Neural-network predictions for known or invented materials (not first-principles results).

| crystal | method | remark | electron barrier [eV] |
|---|---|---|---|
| AlN(000$\bar{1}$) with a ScGa$_2$ overlayer | ML-r²SCAN with HSE06 band edges | this method failed a lab check | 2.0 |
| GaN(10$\bar{1}$0) with a HfGe$_2$ overlayer | ML-r²SCAN with HSE06 band edges | this method failed a lab check | 0.6 |
| InAs(100) with a Ni$_3$Si overlayer | ML-r²SCAN with HSE06 band edges | this method failed a lab check | -0.3 |
| TaNi2 on Ge(111) | ML-r²SCAN with HSE06 band edges | this method failed a lab check | 0.6 |
| GaN(10$\bar{1}$0) with a Nb$_3$Sn overlayer | ML-r²SCAN with HSE06 band edges | this method failed a lab check | 0.9 |
| AlSb(001) with a VSn$_2$ overlayer | ML-r²SCAN with HSE06 band edges | this method failed a lab check | 1.1 |
| Ge(111) with a ScGa$_2$ overlayer | ML-r²SCAN with HSE06 band edges | this method failed a lab check | 0.4 |
| Hf5Si3 on Si(111), with segregated Sr | ML-r²SCAN with HSE06 band edges | this method failed a lab check | 0.4 |
| PdIn on diamond(110) | ML-r²SCAN with HSE06 band edges | this method failed a lab check | 4.0 |
| Cu on α-Ga2O3(0001) | ML-r²SCAN with HSE06 band edges | this method failed a lab check | 1.6 |
| Pt3Sn on H-terminated diamond(111) | ML-r²SCAN with HSE06 band edges | this method failed a lab check | 4.7 |
| 3C-SiC(100) with a TaSi$_2$ overlayer | ML-r²SCAN with HSE06 band edges | this method failed a lab check | 0.4 |
| GaP(100) with a NbIr$_3$ overlayer | ML-r²SCAN with HSE06 band edges | this method failed a lab check | 1.1 |
| ZnO(0001) with a Be overlayer | ML-r²SCAN with HSE06 band edges | this method failed a lab check | -0.7 |
| Si(110) with a FePt overlayer | ML-r²SCAN with HSE06 band edges | this method failed a lab check | 0.6 |
| 4H-SiC(0001) with a Zr$_2$Pd overlayer | ML-r²SCAN with HSE06 band edges | this method failed a lab check | 1.1 |